Estimated by a model fitted to DFT

Calculations on tetragonal CuAlSe<sub>2</sub> (101) with a γ′-Cu<sub>3</sub>Al (100) overlayer with estimated r2SCAN+rVV10 (remark: this method failed a lab check: work of separation) yield an ideal work of separation (W<sub>sep</sub>) of 1.23 J/m².